Task: estimate the ML-r2SCAN+rVV10 with HSE06 band edges result for the cubic MgAu(110)/cubic HfPdSn(100) contact (remark: this method failed a lab check).
Answer: n-type Schottky barrier 0.14 eV

Task: estimate the ML-r2SCAN+rVV10 with HSE06 band edges result for the bcc Nb(100)/rhombohedral GeSb<sub>2</sub>Te<sub>4</sub>(0001) contact (remark: this method failed a lab check).
Answer: n-type Schottky barrier 0.10 eV

Q: What does ML-r2SCAN+rVV10 with HSE06 band edges give for Fm-3m HfN(100) on F-43m ZnSe(110) (remark: this method failed a lab check)?
A: The n-type Schottky barrier is 0.61 eV.

Task: estimate the ML-r2SCAN+rVV10 with HSE06 band edges result for Pm-3n V3Sb(110) on Fm-3m LiH(100) (remark: this method failed a lab check).
Answer: n-type Schottky barrier 0.80 eV

Task: estimate the ML-r2SCAN+rVV10 with HSE06 band edges result for P63/mmc Hf(0001) on P63mc AlN(0001)A (remark: this method failed a lab check).
Answer: n-type Schottky barrier 2.72 eV

Q: What does ML-r2SCAN+rVV10 with HSE06 band edges give for P21/c MoO2(010) on Cc Ga2Se3(010) (remark: this method failed a lab check)?
A: The n-type Schottky barrier is 1.37 eV.

Q: What does ML-r2SCAN+rVV10 with HSE06 band edges give for the body-centered tetragonal In(110)/rhombohedral InF<sub>3</sub>(0001) contact (remark: this method failed a lab check)?
A: The n-type Schottky barrier is 0.81 eV.

Task: estimate the ML-r2SCAN+rVV10 with HSE06 band edges result for the D022 NbGa<sub>3</sub>(001)/tetragonal SrHBr(001) contact (remark: this method failed a lab check).
Answer: n-type Schottky barrier 1.77 eV